K8Se2As (C2/m) by ML-r²SCAN -> (ρλ)_max (worst transport axis) 422 ×10⁻¹⁶ Ω m²
CoLaO$_6$Se (P$\bar{3}$1c, no. 163) by ML-r2SCAN+U -> ⟨ω$_{ph}$⟩ 410 cm^-1
Ga$_2$STe$_2$ (Imm2, no. 44), (1 3 2) facet by ML-r2SCAN+rVV10 -> estimated E$_{gap}$ at the surface 1.48 eV
Al$_3$Ir$_3$Mn$_4$Y (Pmmm, no. 47) by ML-r²SCAN -> imaginary part of the dielectric constant due to interband transitions at 0.75 eV 43.8